Rough figures, taken from calculations and perturbed at random.

In the case of interstitial S diffusion in Si2N2O (Cmc21, orthorhombic, neutral charge state), the migration barrier (along [0 0 1]) from approximate r2SCAN is 0.09 eV.
Density functional theory with approximate r2SCAN puts the migration barrier (within the (0 0 1) plane) for Pt migration by the vacancy mechanism in Ru (P63/mmc, hcp, on Ru's site, paired with a vacancy of Ru) at 2.8 eV.
If approximate HSE06 is used for Sc-vacancy-assisted migration of Sc-site Zr in Sc2O3 (Ia-3, bixbyite, 2- charge state), the resulting migration barrier (in all three dimensions) is about 2.92 eV.
The predicted migration barrier (in all three dimensions) for F migration by the vacancy mechanism in GeO2 (P3121, α-quartz, on O's site, paired with a vacancy of O, charge +1), using approximate HSE06, is 3.47 eV.
Going by approximate r2SCAN, the migration barrier (in all three dimensions) for W migration by the vacancy mechanism in Cu (Fm-3m, fcc, on Cu's site, paired with a vacancy of Cu) should be 0.91 eV.
Property: migration barrier (within the (0 0 1) plane); system: Pt migration by the interstitial mechanism in YOF (R-3m, rhombohedral, charge +2) (remark: In r2SCAN the search met a form with two or more host atoms on other elements' sites, 2.5 eV under the path's top; The r2SCAN search in 96 sites also met a path whose top is at only about 2.0 eV); approximate r2SCAN value: 3.1 eV.
This section concerns O-vacancy-assisted migration of O-site S in Y2O3 (Ia-3, bixbyite, 2+ charge state), whose migration barrier (in all three dimensions) in approximate r2SCAN is about 2.52 eV.
We report the approximate r2SCAN migration barrier (along [0 0 1]) for interstitial Ge diffusion in ZrSiO4 (I41/amd, zircon-type, neutral charge state) as about 0.3 eV.
Question: For O-vacancy-assisted migration of O-site N in HfO2 (P21/c, monoclinic, 1- charge state), what is the migration barrier (along [0 1 0]) in approximate r2SCAN? Answer: 3.25 eV.
If you need the migration barrier (along [1 0 0]) for interstitial Au diffusion in ordered Hf0.5Zr0.5O2 (Pc, ordered ferroelectric, 3+ charge state) (remark: r2SCAN's barrier changed by +0.33 eV from the smaller supercell to the larger, so it may not be converged in the cell's size), approximate HSE06 gives 2.22 eV.
For reference, the approximate HSE06 migration barrier (within the (0 0 1) plane) for interstitial Pd diffusion in YOF (R-3m, rhombohedral, 2+ charge state) (remark: In r2SCAN the search met a form with two or more host atoms on other elements' sites, 2.6 eV under the path's top; The r2SCAN search in 96 sites also met a path whose top is at only about 2.2 eV) is 2.8 eV.
Method: approximate r2SCAN; property: migration barrier (within the (0 0 1) plane); structure: Be-vacancy-assisted migration of Be-site Sc in BeO (P63mc, wurtzite, 1- charge state); value: 2.35 eV.
Entry for interstitial H diffusion in MgO (Fm-3m, rock-salt, 1+ charge state): approximate r2SCAN migration barrier (in all three dimensions) = 0.4 eV.
